ML-r²SCAN predicts that LaRh3O6 (space group C2/m) has an estimated E_g of 1.83 eV.
ML-r2SCAN+rVV10 with HSE06 band edges gives TiAl(101) bonded to Mg-ended KMgF3(001) (cubic perovskite structure) a Schottky barrier Φ_n of 3.62 eV.
ML-r²SCAN gives the LaSe/CdS(0001) interface an interfacial energy σ of -1.00 J/m^2.
ML-r2SCAN+rVV10 gives TiAl(101) bonded to TiC(110) (rock salt structure) (remark: this method failed a lab check) an interfacial work of separation of 4.84 J/m^2.
ML-r2SCAN+rVV10 with HSE06 band edges predicts that a Tl(0001) contact to Y2SiO5(10-1) (remark: this method failed a lab check) has a Schottky barrier Φ_n of 2.22 eV.
ML-r²SCAN predicts that Sn2H3CPO3Cl2 (space group P-1) has an electron effective mass of 1.31 m_0.
ML-r2SCAN+rVV10 gives the (001) facet of MnInBiSe4 (space group I-4) (from the bulk band edges) an ionization potential of 6.16 eV.
ML-r2SCAN+rVV10 predicts that Sc(0001) bonded to SnO2(100) (rutile structure) (remark: this method failed a lab check) has an interfacial work of separation of 5.17 J/m^2.
ML-r²SCAN gives the (110) facet of NaNb3N4 (space group Pnnm) a work function φ of 3.04 eV.
ML-r2SCAN+rVV10 gives Al3Sc(111) bonded to ZrO2(111) (baddeleyite structure) (remark: this method failed a lab check) an interfacial work of separation of 1.16 J/m^2.
ML-r2SCAN+rVV10 predicts that amorphous Al23.4Y13.8Sr6.1O46.5N10.2 (remark: a learned potential made the glass) has a per-atom formation energy of -3.05 eV per atom.
ML-r²SCAN gives Fe and Si on each other's sites in SrFeSi2 (space group Cmcm) (charge: 0) a ΔE for site exchange of a nearby atom pair of 1.23 eV.
ML-r²SCAN gives V_Cd[0] in CdTiO4 (space group C2/c) (under cadmium-rich conditions) an energy of formation of 4.64 eV.
ML-r2SCAN+rVV10, from the Fermi surface gives Ca2Ni (space group C2/m) a directionally averaged Drude plasma energy of 2.86 eV.
ML-r²SCAN gives C7H8O3S (space group P212121) an electronic contribution to the dielectric constant from r2SCAN of 2.74.
ML-r²SCAN predicts that the a-Al2O3–Mo3Ru interface, interfacial oxygen 2 nm⁻² (remark: a learned potential made the glass; this method failed a lab check) has an effective work function (EWF) of 4.33 eV.
ML-r2SCAN+U predicts that the (111) facet of Ca2NiMoO6 (space group Fm-3m) has a surface energy γ of 1.17 J/m^2.
ML-r2SCAN+rVV10 with HSE06 band edges predicts that MgO2H2(0001)/Mn(111) (Fd-3m) has a valence-band edge of MgO2H2 above that of Mn of -2.42 eV.
ML-HSE predicts that Cs8TeSe3Br16Cl8 (space group P4_2/mcm) has an estimated E_g of 2.06 eV.
ML-r2SCAN+rVV10 predicts that a neutral Ag vacancy in AgUS3 (space group R3c) (Ag-rich) has an energy of formation of 0.73 eV.
ML-r²SCAN predicts that Ta5Nb4Pd2 (space group I4/mmm) has a modulus of rigidity of 57 GPa.
ML-r2SCAN+rVV10 gives the (110) surface of ZrC2O5 (space group P-1) a surface energy γ of 0.51 J/m^2.
ML-HSE predicts that BeY2Se4 (space group Pnma) has an estimated E_g of 2.64 eV.
ML-r²SCAN predicts that FrBiF6 (space group R-3) has a static ε_r of 5.45.